Estimates for ideal, clean interfaces

We ran ML-predicted r2SCAN+rVV10 on Ti2GaC(0001) on MgSiN2(010) (remark: this method failed a lab check: work of separation) and found that its separation work is 3.2 J/m2.

We ran ML-predicted r2SCAN+rVV10 on cubic SrZrO3(100) on LuN(100) and found that its separation work is 1.4 J/m2.

When Bi(0001) on SrO(001) (rock salt structure) is calculated with ML-predicted r2SCAN+rVV10 (remark: this method failed a lab check: a work of adhesion's change between two substrates), the ideal work of separation (W_sep) is 0.4 J/m2.

We ran ML-predicted r2SCAN+rVV10 on LaRh(001) on W2B(001) and found that its separation work is 3.3 J/m2.

We ran ML-predicted r2SCAN+rVV10 on the LaInO3(010)–V(110) interface (remark: this method failed a lab check: a work of adhesion's change between two substrates) and found that its ideal work of separation (W_sep) is 3.9 J/m2.

We ran ML-predicted r2SCAN+rVV10 on LaCu2(0001) on A15 W(111) and found that its separation work is 4.7 J/m2.

We ran ML-predicted r2SCAN+rVV10 on Pm-3n Nb3Au(110) on I4/mmm SrO2(001) (remark: this method failed a lab check: work of separation) and found that its separation work is 6.7 J/m2.

We ran ML-predicted r2SCAN+rVV10 on MoSi2(101) on Pd7Se4(010) and found that its separation work is 2.8 J/m2.

When Ca3WO6(001) on Ba3P4(010) is calculated with ML-predicted r2SCAN+rVV10, the separation work is 0.7 J/m2.

We ran ML-predicted r2SCAN+rVV10 on Ccce AuSn4(010) on Pm-3n Cr3Si(110) and found that its separation work is 3.1 J/m2.

When Pm-3m CoGa(110) on P-43m Cu3TaSe4(110) is calculated with ML-predicted r2SCAN+rVV10 (remark: this method failed a lab check: work of separation), the separation work is 1 J/m2.

We ran ML-predicted r2SCAN+rVV10 on TbHg(100) on hexagonal NbN(10-11) and found that its separation work is 3.4 J/m2.